{"formula": "InSn3HIr2S5", "sg": "R-3", "case": "Bi on S's site, in the growth that favours it most", "xc": "ML-r2SCAN with HSE06 band edges", "remark": "further charges may be stable", "formation energy with Fermi level in mid gap [eV]": 1.37}
{"formula": "cubic germanium", "sg": "Fd3̄m", "case": "silicon substitutional (SiGe), in the growth regime where the defect forms most readily", "xc": "ML-r2SCAN with HSE06 band edges", "remark": "further charges may be stable", "formation energy with Fermi level in mid gap [eV]": 0.11}
{"formula": "monoclinic RhPtLiO₄", "sg": "P2₁/m", "case": "nitrogen on the oxygen site (NO)", "xc": "an ML model of the study of a defect (r2SCAN, against HSE06's band edges, with one trapped carrier's self-interaction removed)", "remark": "further charges may be stable", "defect's formation energy in mid-gap, under the growth that favours it [eV]": 2.52}
{"formula": "Ba3ScInSb4", "sg": "Cc", "case": "Co on In's site", "xc": "an ML model of the study of a defect (r2SCAN+rVV10, against HSE06's band edges)", "remark": "further charges may be stable", "defect's formation energy in mid-gap, under the growth that favours it [eV]": 1.21}
{"formula": "Ba2NpSe4", "sg": "Pbam", "case": "Si on Se's site, in the growth that favours it most", "xc": "ML-r2SCAN+rVV10 with HSE06 band edges", "remark": "further charges may be stable", "formation energy with Fermi level in mid gap [eV]": 3.10}
{"formula": "monoclinic NbPmBa₂O₆", "sg": "P2₁/c", "case": "hydrogen interstitial (Hᵢ), in the growth regime where the defect forms most readily", "xc": "ML-r2SCAN with HSE06 band edges", "remark": "further charges may be stable", "formation energy with Fermi level in mid gap [eV]": 0.43}
{"formula": "Cu3VSe4", "sg": "P-43m", "case": "N on Se's site, in the growth that favours it most", "xc": "ML-r2SCAN with HSE06 band edges", "remark": "further charges may be stable", "formation energy with Fermi level in mid gap [eV]": 2.00}
{"formula": "Ho4SnO8", "sg": "C2/m", "case": "interstitial O", "xc": "an ML model of the study of a defect (r2SCAN, against HSE06's band edges)", "remark": "further charges may be stable", "defect's formation energy in mid-gap, under the growth that favours it [eV]": 1.50}
{"formula": "In7GaO12", "sg": "C2/c", "case": "Nd on Ga's site, in the growth that favours it most", "xc": "ML-r2SCAN with HSE06 band edges", "remark": "further charges may be stable", "formation energy with Fermi level in mid gap [eV]": 1.48}
{"formula": "Cu2InAlTe4", "sg": "I-4", "case": "Mg on Cu's site", "xc": "an ML model of the study of a defect (r2SCAN+rVV10, against HSE06's band edges)", "remark": "further charges may be stable", "defect's formation energy in mid-gap, under the growth that favours it [eV]": 0.68}
{"formula": "RbKO", "sg": "Pnma", "case": "F on O's site, in the growth that favours it most", "xc": "ML-r2SCAN+rVV10 with HSE06 band edges", "remark": "further charges may be stable", "formation energy with Fermi level in mid gap [eV]": 0.26}
{"formula": "monoclinic lutetium pyrosilicate", "sg": "C2/m", "case": "osmium on the silicon site (OsSi), in the growth regime where the defect forms most readily", "xc": "ML-r2SCAN with HSE06 band edges", "remark": "further charges may be stable", "formation energy with Fermi level in mid gap [eV]": 2.50}
{"formula": "hexagonal Ta₂MgN₃", "sg": "P6₃/mcm", "case": "nickel interstitial (Niᵢ)", "xc": "an ML model of the study of a defect (r2SCAN, against HSE06's band edges)", "remark": "further charges may be stable", "defect's formation energy in mid-gap, under the growth that favours it [eV]": 7.49}
{"formula": "rhombohedral CdMgTeSe", "sg": "R3m", "case": "fluorine on the tellurium site (FTe)", "xc": "an ML model of the study of a defect (r2SCAN+rVV10, against HSE06's band edges)", "remark": "further charges may be stable", "defect's formation energy in mid-gap, under the growth that favours it [eV]": 1.71}
{"formula": "orthorhombic bismuth sulfide", "sg": "Pnma", "case": "fluorine interstitial (Fᵢ)", "xc": "an ML model of the study of a defect (r2SCAN+rVV10, against HSE06's band edges)", "remark": "further charges may be stable", "defect's formation energy in mid-gap, under the growth that favours it [eV]": 0.72}
{"formula": "monoclinic In₃BiS₄", "sg": "Cc", "case": "hydrogen interstitial (Hᵢ)", "xc": "an ML model of the study of a defect (r2SCAN+rVV10, against HSE06's band edges)", "remark": "further charges may be stable", "defect's formation energy in mid-gap, under the growth that favours it [eV]": 0.49}